A fitted model's guesses for possibly hypothetical materials:

[ML-r2SCAN] NaHoGeO4(1 0 1) surface (space group Pnma), from the bulk band edges (remark: 4f levels left out): ionization potential = 5.62 eV
[ML-HSE06] YbIn2S4(0 2 3) surface (space group Cccm), from the bulk band edges: ionization potential = 5.58 eV
[ML-HSE06] C5H8NO3PS(0 0 1) surface (space group P2_1/c), from the bulk band edges: ionization potential = 6.63 eV
[ML-r2SCAN] CaBi14S7O16(0 1 0) surface (space group P2_1), from the bulk band edges: ionization potential = 4.84 eV
[ML-HSE06] Rh3Sn4Sb3O20(0 1 0) surface (space group Cmm2), from the bulk band edges: ionization potential = 8.02 eV
[ML-r2SCAN+U] AgFeP2O7(1 0 0) surface (space group P-1), from the bulk band edges: ionization potential = 7.55 eV
[ML-HSE06] Cs4CdSb2(0001) surface (space group R-3m), from the bulk band edges: ionization potential = 2.53 eV
[ML-HSE06] AuInHfO5(0 0 1) surface (space group C2/m), from the bulk band edges: ionization potential = 7.73 eV
[ML-r2SCAN+rVV10] Ba2CaSnS4(0 0 1) surface (space group P2/m), from the bulk band edges: ionization potential = 2.54 eV
[ML-HSE06] Na4NpWF16(0 0 1) surface (space group I4/mmm), from the bulk band edges: ionization potential = 9.69 eV
[ML-r2SCAN] MgMn3S4(1 0 0) surface (space group P-43m), from the bulk band edges: ionization potential = 6.75 eV
[ML-HSE06] LaSc3O6(0 1 1) surface (space group Pc), from the bulk band edges: ionization potential = 6.38 eV
[ML-HSE06] LaSnTaO6(10-12) surface (space group P-31c), from the bulk band edges: ionization potential = 8.18 eV
[ML-r2SCAN] NaDyS2(0001) surface (space group R-3m), from the bulk band edges (remark: 4f levels left out): ionization potential = 3.43 eV
[ML-HSE06] BaZnAs2O7(0 1 0) surface (space group P2_1/c), from the bulk band edges: ionization potential = 8.12 eV
[ML-r2SCAN+U] VMoO5(OH) (space group P-1), (100) surface, from the bulk band edges: ionization potential = 8.32 eV
[ML-r2SCAN] Sr3CaRhO6(11-20) surface (space group R-3c), from the bulk band edges: ionization potential = 2.75 eV
[ML-HSE06] CsLi2Bi(0 0 1) surface (space group Pmmn), from the bulk band edges: ionization potential = 1.83 eV
[ML-HSE06] SnIrS(0 1 0) surface (space group P2_1/c), from the bulk band edges: ionization potential = 5.19 eV
[ML-HSE06] Li2SO4 (space group Fddd), (111) surface, from the bulk band edges: ionization potential = 7.45 eV
[ML-HSE06] GaSiAs(0 1 0) surface (space group Imm2), from the bulk band edges: ionization potential = 5.16 eV
[ML-HSE06] RbI4 (space group P21/c), (100) surface, from the bulk band edges: ionization potential = 6.38 eV
[ML-r2SCAN] Sr2Mg(BS3)2 (space group C2/m), (11-2) surface, from the bulk band edges: ionization potential = 5.47 eV
[ML-HSE06] Ag2SiS3(2 2 -1) surface (space group Cc), from the bulk band edges: ionization potential = 6.47 eV